Estimates, from a fitted model

# ML-estimated static dielectric constant
Ca2FeSi2O7: 10.6
La2MnZnO6: 24.3
Ca2CrO5: 9.0
Rb2ZnH12W2Se14 (space group P21/c): 7.0
Ba2LaPO6: 17.7
MgGeNb2O8: 17.4
cesium calcium phosphate: 8.8
PbN3Cl11: 5.7
NdYbO3 (space group Pnma): 23.4
TiCdGa2O6: 20.3
ZnZrTa2O8: 25.7
Si2P2O (space group Cmc21): 9.1
NaW2AsO8: 15.3
Br10MgO6P4: 4.53
Li3GeF7: 6.0
K0.69Ag1.31MoO4: 8.6
Ca0.16Ba1.84YbNbCe0.018O6.036: 34.8
Sc2NiO4 (space group Fd-3m): 12.4
CGe: 10.1
Ca2ZnWO6: 22.8
Sr4ScB3O10: 10.8
AgTa0.13Nb0.87O3: 199
Cs2CaV4O12: 10.2
SrHf0.7Ti0.3O3: 48.2
CaMnGa2O5: 11.8
Ce2Se7Br2O17: 10.5
ZrF0.1938Br3.0362: 8.5
Er0.3Gd0.7VO4: 11.4
Bi0.6La0.4VO4: 25.5
Sr2ZnP2: 14.7
I2OF6: 6.5
Sm2Fe3Te4O14: 13.5